Machine-learning estimates, not calculations

| Compound | Symmetry | Case | Functional | Remark | Result |
|---|---|---|---|---|---|
| diamond-cubic germanium | Fd-3m | Ge-vacancy-assisted migration of Ge-site P, singly negative | ML-r2SCAN | - | migration barrier 1.43 eV |
| monoclinic HfO2 | P21/c | Fe on Hf's site next to W on Hf's site | estimated HSE06 | - | complex binding energy (Fe(Hf)′′ + W(Hf)^{×} ⇌ (Fe(Hf)-W(Hf))′′, positive means attraction) 0.07 eV |
| alpha-quartz silica | - | Hf on the Si site adjacent to Fe on the Si site (HfSi–FeSi) | ML-predicted HSE06 | - | complex binding energy (Fe(Si)^{•} + Hf(Si)^{×} ⇌ (Fe(Si)-Hf(Si))^{•}, positive means attraction) 0.31 eV |
| hexagonal La2O3 | P-3m1 | Ta on La's site next to Zn on La's site | ML-HSE06 | shallow levels aren't counted | ε(2+/1+) − Ev 0.66 eV |
| cubic diamond (carbon) | - | O interstitial adjacent to Cl at a substitutional site (O(i)–Cl(C)) | estimated HSE06 | shallow levels aren't counted | ε(0/1−) − Ev 3.93 eV |
| molybdenite (molybdenum disulfide) | P63/mmc | Se on the S site adjacent to Lu on the Mo site (SeS–LuMo) | ML-HSE06 | - | complex binding energy (EF = Ev + Eg/2, positive means attraction) -0.09 eV |
| monoclinic ordered Hf0.5Zr0.5O2 | Pc | C on the Zr site adjacent to Ag on the Hf site (CZr–AgHf), modeled as an ordered alloy | ML-estimated HSE06 | - | complex binding energy (Ag(Hf)′ + C(Zr)^{•} ⇌ (Ag(Hf)-C(Zr))^{×}, positive means attraction) 1.36 eV |
| wurtzite ZnO | P63mc | Ga on Zn's site next to P on Zn's site | ML-HSE06 | - | complex binding energy (p-type limit, EF = Ev, positive means attraction) -1.29 eV |
| zircon-type hafnium silicate | - | Ta on the Si site adjacent to Cl on the O site (TaSi–ClO) | estimated HSE06 | - | complex binding energy (EF = Ev + Eg/2, positive means attraction) -0.2 eV |
| baddeleyite (zirconia) | - | Li interstitial adjacent to Ca on the Zr site (Li(i)–Ca(Zr)) | ML-estimated HSE06 | - | complex binding energy (Ca(Zr)^{×} + Li(i)^{•} ⇌ (Ca(Zr)-Li(i))^{•}, positive means attraction) 0.32 eV |
| beta-gallium oxide | - | Mo on the Ga site adjacent to Mg on the Ga site (MoGa–MgGa) | estimated HSE06 | shallow levels aren't counted | ε(1+/0) − Ev 2.45 eV |
| wurtzite aluminum nitride | P63mc | diffusion of interstitial Si, doubly positive | ML-predicted r2SCAN | - | migration barrier 1.2 eV |